Machine-learning estimates, not calculations

| Formula | Method | Remark | Interfacial work of separation [J/m²] |
|---|---|---|---|
| R-3m AgScO2(11-20) on Fm-3m LiCl(100) | ML-estimated r²SCAN+rVV10 | - | 0.65 |
| P-6m2 NbN(10-12) on F-43m GaAs(100) | ML-estimated r²SCAN+rVV10 | this method failed a lab check: work of separation | 3.04 |
| TaMoN (001) with a LaMg (100) overlayer | ML-estimated r²SCAN+rVV10 | - | 1.81 |
| ScPt (111) with a Mo2GaC (0001) overlayer | ML-estimated r²SCAN+rVV10 | - | 3.83 |